# Neural-network predictions for materials that may not exist (not simulated directly)

ML-r2SCAN gives cubic CdSe (Pm-3n) (temperature: 300) a mean lattice thermal conductivity with one isotope of each element at 300 K by the Boltzmann equation in r2SCAN of 1.8 W/(m K).

an ML model of the study of adsorption in HSE06 (starting from r2SCAN's structures) predicts that the (105) orthorhombic Ni4P4Y3 surface (Immm) has an adsorption energy of N by HSE06 of -0.2 eV.

ML-r2SCAN predicts that Ra6Bi2O11 (I-4) has a shear modulus of 29 GPa.

ML-r2SCAN predicts that a Pt3Ca gate electrode on amorphous ZrO2 (remark: a learned potential made the glass) has a unrelaxed work of separation of 2.4 J/m².

ML-r2SCAN+rVV10 predicts that a tetragonal MnIr (101)/tetragonal TeO2 (100) stack (remark: this method failed a lab check) has a work of separation of 1.6 J/m².

ML-r2SCAN and r2SCAN+rVV10 predicts that rhombohedral INRa2 (R-3m) has an electronic permittivity of 5.4.

ML-HSE06 gives Ca5Au6O12 (P2/c) an estimated band gap of 2.1 eV.

ML-r2SCAN+rVV10 gives monoclinic SiH14C7BrN2F6 (C2/c) a formation energy of -0.8 eV/atom.

ML-r2SCAN predicts that the (11-20) rhombohedral ordered In0.2Al0.8P surface (R3m) has an ionization potential of 5.8 eV.

ML-r2SCAN+rVV10 with HSE06 band edges gives the cubic Ca3SnO (110)/tetragonal Cu2ZnGeTe4 (100) interface a valence offset (film less substrate) of 0.5 eV.

ML-r2SCAN+rVV10 predicts that La4Ag5Sb7 (I-42m) has a formation energy of -0.8 eV/atom.

ML-HSE06+SOC gives Ga0.875Al0.125N/In0.0625Al0.3125Ga0.625N on a (0001) GaN substrate (remark: this method failed a lab check) an electron barrier from the first layer into the second of 0.0 eV.

ML-r2SCAN predicts that the (10-11) rhombohedral Si2Sr3 surface (R-3) has a work function of 2.5 eV.

ML-r2SCAN predicts that a-SiO2/(Sn,In)O_x/a-HfO2 (Sn:In = 75:25 in the interlayer) (remark: a learned potential made the glass; this method failed a lab check; the HfO2 is largely crystalline) has a threshold shift of -0.04 V.

an ML model of a dielectric-dependent hybrid+SOC gives SrTi0.25Sn0.75O3/Ca0.5Pb0.5Zr0.5Hf0.5O3 on a (001) Ba0.5Ca0.5Zr0.75Ti0.25O3 substrate (remark: this method failed a lab check) an electron barrier from the first layer into the second of 0.8 eV.

ML-r2SCAN gives amorphous Co56Ni25Hf19 (remark: a learned potential made the glass; the modulus is about 15% above a fully relaxed glass's) a Young's modulus of 141 GPa.

ML-r2SCAN+rVV10 with HSE06 band edges predicts that the trigonal HfS2 (0001)/cubic LiF (100) interface has a valence offset (film less substrate) of 2.8 eV.

ML-r2SCAN+rVV10 with HSE06 band edges gives the rhombohedral CuInO2 (11-20)/tetragonal ZnAl2Se4 (100) interface a valence offset (film less substrate) of 1.7 eV.

ML-r2SCAN gives the (211) tetragonal O4Pd2Y surface (I4_1/a) a surface energy of 1.5 J/m2.

ML-r2SCAN+rVV10 gives Na and Sr on each other's sites in Na2SrGeS4 (R3c) (charge: 0) an energy to exchange two nearby atoms of 0.7 eV.

ML-r2SCAN+U gives the (001) surface of MnTa2O6 (P42/mnm) (from the bulk band edges) an ionization potential of 5.2 eV.

ML-r2SCAN+rVV10 gives trigonal AlGaSeTe3Zn (P3m1) a shear modulus of 20 GPa.

ML-r2SCAN+rVV10 with HSE06 band edges gives Mg(0001) on ZnGa2O4(001) (spinel structure) an electron barrier of 0.1 eV.

ML-HSE06 gives the (10-17) rhombohedral As6CaFe2O24Sb2 surface (R-3) (from the bulk band edges) an ionization potential of 9.3 eV.